Estimates, from a fitted model

For each compound: ML-estimated thermal conductivity [W/(m K)]; ML-estimated average atomic volume [Å³]; ML-estimated melting point T_m [kelvin]; ML-estimated shear modulus [gigapascals]; ML-estimated highest phonon frequency [cm⁻¹]
Yb2C2O7 = 3.99 11.47 1603 53 1500
Hg0.05Zn0.95Te = 4.47 28.3 1421 22.8 190
CoReOCl2 = 3.11 18.97 981 18.0 720
CdMg2Sb2 = 1.57 26.4 1078 17.6 220
NbN0.318Ti0.742 = 15.2 15.37 2067 76 590
Sr8Be3Cu4Sb10 = 1.86 27.2 1355 31.2 420
ZnBaGeTe4 = 0.82 34.0 1129 13.4 240
LiY0.93Lu0.07F4 = 5.1 11.91 1101 35.3 470